Crystal & Functional & Remark & VBO (first layer relative to the second layer) [eV] \\
\hline
In0.3125Ga0.6875As0.375P0.625/AlAs1−xSbx (x = 0.4375) heterojunction on a (001) GaAs substrate & ML-HSE06 with spin–orbit coupling & this method failed a lab check & -0.42 \\
In0.75Ga0.25As0.5625P0.4375/In0.0625Al0.9375As0.6875P0.3125 heterojunction on a (110) In0.375Ga0.625As substrate & ML-HSE06 with spin–orbit coupling & this method failed a lab check & 0.39 \\
InSb/InxAl1−xSb (x = 0.3125) heterojunction on a (001) GaAs substrate & ML-HSE06 with spin–orbit coupling & this method failed a lab check & 0.50 \\
InxAl1−xAs (x = 0.8125)/Ge1−xSnx (x = 0.0625) heterojunction on a (001) GaAs substrate & ML-HSE06 with spin–orbit coupling & this method failed a lab check & -0.51 \\
In0.25Ga0.75As0.1875Sb0.8125/InP heterojunction on a (001) In0.25Al0.75Sb substrate & ML-HSE06 with spin–orbit coupling & this method failed a lab check & 0.65 \\
AlAs1−xSbx (x = 0.875)/AlAs1−xSbx (x = 0.625) heterojunction on a (001) InP substrate & ML-HSE06 with spin–orbit coupling & this method failed a lab check & 0.24 \\
ZnS0.5625Te0.4375/GaAs on InP(001) & ML-HSE06 with spin–orbit coupling & this method failed a lab check & -0.58 \\
Al0.5Ga0.5As0.25Sb0.75/MgSe1−xTex (x = 0.3125) heterojunction on a (001) InP substrate & ML-HSE06 with spin–orbit coupling & this method failed a lab check & 1.61 \\
AlAs1−xPx (x = 0.75)/MgS heterojunction on a (001) GaAs substrate & ML-HSE06 with spin–orbit coupling & this method failed a lab check & 2.00 \\
In0.0625Al0.0625Ga0.875Sb/In0.6875Al0.3125As on InAs(001) & ML-HSE06 with spin–orbit coupling & this method failed a lab check & 0.69 \\
ZnS1−xTex (x = 0.375)/AlP heterojunction on a (001) Si substrate & ML-HSE06 with spin–orbit coupling & this method failed a lab check & 0.66 \\
Al0.375Ga0.625P/GaAs0.125P0.875 on In0.0625Al0.9375P(001) & ML-HSE06 with spin–orbit coupling & this method failed a lab check & -0.30 \\